{"compound": "CuGaTeSe", "space_group": "Cc", "method": "ML-r²SCAN and r²SCAN+rVV10", "static dielectric constant": 12.8}
{"compound": "amorphous Ta62Se31Zn7 oxide", "method": "ML-r²SCAN with HSE06's shift", "remark": "a learned potential made the glass; this method failed a lab check", "estimated Tauc gap [eV]": 4.48}
{"compound": "PtSrCl6", "space_group": "P-31c, #163", "method": "ML-HSE06", "estimated band gap [eV]": 3.41}
{"compound": "Nb5Co4Bi4As2(010)", "space_group": "Pbam, #55", "method": "an ML model of the study of adsorption in HSE06+D4 (starting from r²SCAN's structures)", "adsorption energy of S by HSE06+D4 [eV]": -0.66}
{"compound": "RuAl(110) on a bismite-type Bi2O3(−101) substrate", "method": "ML-r²SCAN+rVV10", "remark": "this method failed a lab check", "work of separation [J/m²]": 1.28}
{"compound": "Ag6CrCl8", "space_group": "I4/mmm, #139", "method": "ML-r2SCAN", "electronic permittivity by r2SCAN": 4.39}
{"compound": "EuFeWO6", "space_group": "P-31c, #163", "method": "ML-r²SCAN+U", "hole mass [m_e]": 3.6}
{"compound": "BaCaTe4", "space_group": "P4/nbm", "system": "C on Te's site", "method": "ML-HSE06", "remark": "further charges may be stable", "transition level above valence band (0/-1) [eV]": 0.39}
{"compound": "ordered MoSe0.5S1.5", "space_group": "Pm, #6", "system": "substitutional F on the Se site", "method": "ML-DD-RSH-CAM", "remark": "further charges may be stable", "transition level above valence band (0/-1) [eV]": 1.29}
{"compound": "Ca5Sn2N6(110)", "space_group": "C2/c, #15", "method": "ML-r2SCAN", "ionization potential [eV]": 3.42}
{"compound": "SrPa2Se6", "space_group": "P-31m, #162", "method": "ML-r²SCAN+rVV10", "shear modulus [GPa]": 13.1}
{"compound": "silver aluminum disulfide", "space_group": "I-42d, #122", "system": "Al on the S site, optimal growth conditions for forming the defect", "method": "ML-r²SCAN with HSE06 band edges", "remark": "further charges may be stable", "formation energy with Fermi level in mid gap [eV]": 5.19}
{"compound": "phosphorus(V) oxide", "space_group": "I-42d, #122", "method": "ML-GW (G0W0 from r²SCAN)", "estimated band gap [eV]": 9.63}
{"compound": "Y2CGe", "space_group": "P6_3/mmc, #194", "method": "ML-r²SCAN+rVV10", "bulk modulus [GPa]": 91}
{"compound": "Hf in Ni at 450 K", "method": "ML-r2SCAN", "free energy of segregation to grain boundaries [eV]": -0.91}
{"compound": "trigonal CaO2H2(0001)/trigonal La2O2S(0001) stack, fit 2", "method": "ML-r²SCAN+rVV10", "remark": "this method failed a lab check", "work of separation [J/m²]": 0.65}